Approximate values: calculated results with some random noise added.

Estimated binding energy (positive if they attract) (between neutral defects) for hydrogen in an interstitial position neighboring a nitrogen antisite on the oxygen site in sinoite (Si2N2O) (approximate HSE06): 5.10 eV.
Modelling B_Si at the a-Co0.50Si0.50/Si contact (sample 1, plane 1, site 1, neighbours: 3 Co, 2 Si) with approximate r²SCAN (Ansatz, on VASP's structure, k points: 4), one finds that the shift of the electron barrier is 0.0 eV.
The binding energy (positive if they attract) (Fermi level at the conduction band's bottom) that approximate HSE06 assigns to a hafnium-on-lanthanum substitution neighboring a hafnium-on-lanthanum substitution in hexagonal La2O3 is 0.3 eV.
The approximate r²SCAN+rVV10 with HSE06 band edges electron barrier from the lower sheet into the upper for CF on In2Se3-oct is about 1.7 eV.
Checked the approximate HSE06 metastable transition level below conduction band (0/-1) for hydrogen in an interstitial position neighboring a magnesium-on-aluminum substitution in alpha-Al2O3 and got about 1.1 eV.
The transition level above valence band (+1/0) for hydrogen in an interstitial position neighboring a tungsten-on-hafnium substitution in monoclinic HfO2 (P21/c), according to approximate HSE06, is about 3.58 eV.
System: Fm-3m HfO2(110) on R-3c IrF3(10-14); functional: approximate r²SCAN+rVV10 with HSE06 band edges; valence offset (film less substrate): -1.4 eV.
[approximate r2SCAN] The unrelaxed work of separation for largely disordered RuSr on amorphous ZrO2 with 2 O/nm² between them (remark: a learned potential made the glass) is about 3.33 J/m².
Checked the approximate r²SCAN (VASP, relaxed, spin orbit: False) segregation energy from the bulk for In_Si at the a-Ti0.50Si0.50/Si contact (sample 3, plane 2, site 2, neighbours: 1 Ti, 4 Si) and got -1.5 eV.
For Ni_i migration in ordered In0.5Ga0.5As (P-4m2, ordered zinc-blende, neutral charge state), approximate HSE06 gives the migration barrier (in all three dimensions) as about 0.49 eV.
The migration barrier (within the (0 0 1) plane) for Ag_i migration in Se2 W1 (P63/mmc, bulk 2H, 1+ charge state), according to approximate HSE06, is 1.0 eV.
Property: metastable transition level below conduction band (+2/+1); system: hydrogen in an interstitial position neighboring hydrogen in an interstitial position in quartz-type GeO2; approximate HSE06 value: about 1.10 eV.
For a system consisting of substitutional Se on the Sb site at the InAs/GaSb(001) interface (1.33 x 10^14 cm^-2), the approximate HSE06 energy relative to the main interface site (in place of Sb, in the interior of GaSb) is about 0.22 eV.
For Cl on S's site next to interstitial H in 2H-WS2 (P63/mmc), the approximate HSE06 metastable transition level above valence band (+1/0) is about 0.45 eV.
Turning to the Ru(vanadium) alloy at 800 K, the approximate r2SCAN segregation energy at the deepest site amounts to -0.38 eV.
What does approximate r2SCAN give for the transition level above valence band (+2/+1) of hydrogen in an interstitial position neighboring a tungsten-on-indium substitution in Ga1 In1 O4 Zn1 (P2/m, chemically ordered alloy) (remark: at or just beyond a band edge in HSE06)? about 2.1 eV.
For orthorhombic perovskite YScO3(100) contacted by TiSi2(021) [Cmcm] (remark: this method failed a lab check: a barrier's change between two metals on one substrate), the electron barrier at the approximate r²SCAN+rVV10 with HSE06 band edges level of theory is about 2.47 eV.
At the approximate r2SCAN level, the free energy of segregation to grain boundaries for the Ta(Se) alloy at 600 K is -2.9 eV.
